# Surrogate-model predictions for possibly hypothetical materials (not calculations)

Calculations on a (011) slab of Li15O48P16Tl [P-1] with ML-DFT (r2SCAN) yield a surface energy of 0.33 J m⁻². Calculations on a single Ta ↔ Si site swap in SiTa3 [Pnma] (charge: 0) with ML-DFT (r2SCAN) yield an energy required to interchange two atoms on nearby lattice sites of 3.21 eV. With ML-r2SCAN+rVV10 with HSE06 band edges, we obtain for Im-3 IrAs3(100) on Fm-3m NaI(100) a valence-band edge of IrAs3 above that of NaI of 1.99 eV. With ML-HSE06 + SOC, we obtain for a Ga0.8125In0.1875As/In0.125Al0.875As0.375P0.625 heterostructure (substrate: Al0.375Ga0.625P(001)) (remark: this method failed a lab check) a conduction-band edge of In0.125Al0.875As0.375P0.625 above that of In0.1875Ga0.8125As of -0.20 eV. With ML-r2SCAN+rVV10, we obtain for a (001) slab of Se3Zn2 [Pnma] (from the bulk band edges) an IP of 5.45 eV. Calculations on amorphous Ti-Mo-N-H (35 at.% Mo, 10 at.% N and 6 at.% H, balance Ti, ρ = 2.433 g/cm³) with ML-r2SCAN+rVV10 (remark: a learned potential made the glass) yield an energy of formation from the elements of -0.17 eV/atom. Calculations on AuCo7Mg8Ni8TaTi7 [C2/m] with ML-hybrid DFT (HSE06) yield an estimated band-gap energy of 0.00 eV. With ML-r2SCAN+rVV10, we obtain for a (010) slab of Al2S6Zn3 [Cmc2_1] an IP of 6.54 eV. With ML-DFT (r2SCAN), we obtain for CoZn3 [P-6m2] an estimated band-gap energy of 0.00 eV. With ML-DFT (r2SCAN), we obtain for Cu6MoPd [P4/mmm] a K0 of 175 GPa. Calculations on a (103) slab of BaO3Zn2 [I4/mmm] (from the bulk band edges) with ML-hybrid DFT (HSE06) yield an IP of 4.93 eV. Calculations on Y vacancy in Y4Ti3O12 [P-1] (in the growth that favours it most) with ML-r2SCAN with HSE06 band edges (remark: further charges may be stable) yield an energy of defect formation with the Fermi level at the gap centre of 2.80 eV.